{"compound": "Ti4AlCO2", "space_group": "No. 194", "system": "(20-21) surface plane", "method": "ML-DFT-r2SCAN", "work function [eV]": 3.52}
{"compound": "Se59Si33Te8 glass", "method": "ML-r2SCAN+D3", "remark": "a learned potential made the glass", "predicted gap without tail states [eV]": 2.21}
{"compound": "CsMnIrH6", "space_group": "No. 164", "method": "ML-DFT-r2SCAN", "remark": "without LO-TO splitting", "highest zone-center phonon [cm-1]": 2050}
{"compound": "ordered K0.5Li0.5NbTe2", "space_group": "No. 164", "method": "ML-DFT-r2SCAN", "formation energy [eV/atom]": -0.80}
{"compound": "Pd2Sc3Zn2", "space_group": "No. 12", "method": "ML-DFT-r2SCAN", "plasma frequency [eV]": 3.34}
{"compound": "Zr3Ta8C7", "space_group": "R3m", "method": "ML-DFT-r2SCAN", "predicted band gap [eV]": 0.00}
{"compound": "Y(SeH)Se", "space_group": "No. 31", "method": "ML-DFT-r2SCAN", "mean linear thermal expansion at 300 K [ppm/K]": 12.8}
{"compound": "lithium metaaluminate", "space_group": "No. 166", "method": "ML-DFT-r2SCAN", "formation energy [eV/atom]": -2.98}
{"compound": "DySc4RuCl9", "space_group": "No. 58", "system": "at 300 K", "method": "ML-r2SCAN+rVV10", "isotopically pure lattice thermal conductivity [W/(m K)]": 1.38}
{"compound": "MgHgAsPO7", "space_group": "No. 15", "method": "ML-DFT-r2SCAN", "hole mass [m_e]": 3.05}
{"compound": "Rb3Ca3H3Au2Br4", "space_group": "No. 8", "method": "ML-r2SCAN+rVV10", "predicted band gap [eV]": 2.42}
{"compound": "SrCuNiF6", "space_group": "No. 5", "method": "ML-r2SCAN+U", "hole mass [m_e]": 27.2}